# Predictions of a model fitted to DFT

At the ML model of a dielectric-dependent hybrid+SOC level, PbSnO3/NaNbO3 on La0.5Bi0.5ScO3(001) (remark: this method failed a lab check) shows a VBO (PbSnO3 relative to NaNbO3) of 0.37 eV.